compound	space group	system	theory	electron work function [eV]
monoclinic YTaZnAg	P2$_{1}$/m, No. 11	(10$\bar{2}$) facet	ML-r2SCAN	3.6
monoclinic Pd$_{3}$Rh$_{2}$Bi	P2$_{1}$/c, No. 14	(102) facet	ML-r2SCAN	4.6